Surrogate-model predictions for possibly hypothetical materials (not first-principles results):

Within ML-r2SCAN, Ru1 Sb3 Sr3 (space group No. 156) is found to have a D(E_F) of 0.439 per eV per atom.
Within ML-r2SCAN, Ge2 Nb2 V1 (space group No. 127) is found to have a D(E_F) of 0.487 per eV per atom.
Within ML-r2SCAN, Ca5 N4 Pt10 Zn6 Zr5 (space group No. 157) is found to have a D(E_F) of 0.360 per eV per atom.
Zr3NiPt2ZnAl2 (space group Amm2) was studied in ML-r2SCAN, where its D(E_F) equals 0.439 per eV per atom.
As1 La3 Sb1 (space group No. 62) was studied in ML-r2SCAN+rVV10, where its D(E_F) equals 0.563 per eV per atom.
Ca2 Cu6 Mg3 Sr4 (space group No. 10) was studied in ML-r2SCAN, where its D(E_F) equals 0.564 per eV per atom.
Within ML-r2SCAN, Al1 La1 Y1 (space group No. 63) is found to have a D(E_F) of 0.79 per eV per atom.
Within ML-r2SCAN, Ge4 Pd2 Sc1 (space group No. 123) is found to have a D(E_F) of 0.365 per eV per atom.
Within ML-r2SCAN, Ga6 Ni12 Zr1 (space group No. 166) is found to have a D(E_F) of 0.574 per eV per atom.
Pd3 Pt2 Sr1 (space group No. 191) was studied in ML-r2SCAN, where its D(E_F) equals 0.79 per eV per atom.
Within ML-r2SCAN, Ag2 B1 Cs3 F9 (space group No. 164) is found to have a D(E_F) of 0.154 per eV per atom.
Within ML-r2SCAN+rVV10, Sc5Sb2Pt2S4 (space group R3) is found to have a D(E_F) of 0.319 per eV per atom.
Be1 Ca2 S4 Y1 (space group No. 10) was studied in ML-r2SCAN, where its D(E_F) equals 0.209 per eV per atom.
Au2 Ir2 Pd4 Pt1 Ru18 (space group No. 156) was studied in ML-r2SCAN, where its D(E_F) equals 0.87 per eV per atom.
Y2Fe2BiAs (space group P21/m) was studied in ML-r2SCAN, where its D(E_F) equals 0.318 per eV per atom.
Within ML-r2SCAN, PtAl2 (space group Pnnm) is found to have a D(E_F) of 0.304 per eV per atom.
Ag1 Li3 Pb2 Pd9 (space group No. 164) was studied in ML-r2SCAN, where its D(E_F) equals 0.329 per eV per atom.
Within ML-r2SCAN, In1 Sc2 Zn1 (space group No. 123) is found to have a D(E_F) of 0.611 per eV per atom.
Within ML-r2SCAN, Ca3ZnGa3 (space group C2/m) is found to have a D(E_F) of 0.568 per eV per atom.
Nb1 Y1 (space group No. 63) was studied in ML-r2SCAN, where its D(E_F) equals 0.86 per eV per atom.
Ba3Ru2Zn4 (space group C2/m) was studied in ML-r2SCAN, where its D(E_F) equals 0.564 per eV per atom.
Within ML-r2SCAN, Ta3SiS3 (space group P63/m) is found to have a D(E_F) of 0.299 per eV per atom.
WMoRuRh (space group Pmmm) was studied in ML-r2SCAN, where its D(E_F) equals 0.699 per eV per atom.
Ga1 Hf3 Ir4 (space group No. 166) was studied in ML-r2SCAN, where its D(E_F) equals 0.544 per eV per atom.
Within ML-r2SCAN, C2 Cr4 P1 Si1 (space group No. 187) is found to have a D(E_F) of 0.472 per eV per atom.
Within ML-r2SCAN, VCoGaAl (space group F-43m) is found to have a D(E_F) of 0.432 per eV per atom.
Within ML-r2SCAN, Ba2 Ir5 La2 Rh5 Zn10 (space group No. 123) is found to have a D(E_F) of 0.412 per eV per atom.
Within ML-r2SCAN, CaTiRhGe2 (space group I-4m2) is found to have a D(E_F) of 0.503 per eV per atom.
In1 Ta1 Ti6 (space group No. 160) was studied in ML-r2SCAN, where its D(E_F) equals 0.94 per eV per atom.
Br1 Ca1 K1 La1 Ni1 (space group No. 123) was studied in ML-r2SCAN, where its D(E_F) equals 0.526 per eV per atom.
Within ML-r2SCAN, Al3 Au2 In1 Sr2 (space group No. 123) is found to have a D(E_F) of 0.384 per eV per atom.
Ga2 Rh2 Sr1 (space group No. 139) was studied in ML-r2SCAN, where its D(E_F) equals 0.225 per eV per atom.